Estimates, from a fitted model

Columns: ML-estimated band gap [eV]; ML-estimated Debye temperature Θ_D [kelvin]; ML-estimated bulk modulus [GPa]; ML-estimated average atomic volume [Å³]
Co2.87In0.13O4 1.5, 524, 212, 9.4
Sr6TmIn3S12 2.9, 263, 51, 25
ordered ZnGe0.5Si0.5P2 2.0, 444, 88, 19.5
NaLi3Cr3AsS8 1.3, 372, 58, 17.2
AlS (Fm-3m) 2.2, 400, 71, 17.5
Nb2CuPS10 1.5, 250, 27.9, 23
Cu0.7SnZnTl1.3S4 1.6, 223, 39.4, 24
ErVSe2O8 2.6, 366, 64, 13.0